Estimated by a model fitted to DFT

Compound; Space group; Case; Functional; Result
4H-SiC; -; Cl_C substitutional defect immediately neighbouring the Ga-on-C substitution; estimated HSE06; binding energy (positive if they attract) (Cl_C(+3) + Ga_C(0) → Cl_C–Ga_C(+3)) 0.4 eV
polar orthorhombic HfO2; -; interstitial Mn atom paired with substitutional Cu on the Hf site at nearest-neighbour distance; ML-predicted HSE06; binding energy (positive if they attract) (Cu_Hf(-3) + Mn_i(+1) → Cu_Hf–Mn_i(-2)) 1.81 eV
HfSiO4; I41/amd; complex of nitrogen in place of one oxygen atom and a fluorine atom at an interstitial site; estimated HSE06; binding energy (positive if they attract) (Fermi level at the valence band's top) 1.84 eV
wurtzite AlN; -; complex of Sn occupying one Al site and the Cr interstitial at nearest-neighbour separation; ML-estimated HSE06; binding energy (positive if they attract) (Sn_Al(+1) + Cr_i(+1) → Sn_Al–Cr_i(+2)) -0.48 eV
wurtzite GaN; -; Al on Ga's site next to Te on N's site; ML-estimated HSE06; energy released by the reaction Al_Ga(0) + Te_N(+1) → Al_Ga–Te_N(+1) 0.04 eV
diamond cubic Si; -; P_Si-Na_i complex; estimated HSE06; charge-conserving binding energy for P_Si(+1) + Na_i(+1) + 2 e⁻ → P_Si–Na_i(0) 0.07 eV
α-Al2O3; -; complex of calcium substituting for aluminum and substitutional tin on the aluminum sublattice; ML-predicted HSE06; energy lowering upon pairing, Ca_Al(+1) + Sn_Al(+1) → Ca_Al–Sn_Al(+2) -0.04 eV
Hf0.5Zr0.5O2 in hafnia's polar orthorhombic form, with Hf and Zr in alternate (001) planes; -; F interstitial next to the La-on-Hf substitution; estimated HSE06; complex binding energy for total charge +1 1.44 eV
anatase TiO2; -; first-neighbour pair formed by Zr occupying one Ti site and the Ga-on-Ti substitution; estimated HSE06; binding energy of the 0 complex 0.03 eV
diamond; -; B_C-V_C pair; ML-HSE06; binding energy (positive if they attract) (B_C(-1) + v_C(+2) → B_C–v_C(+1)) 3.79 eV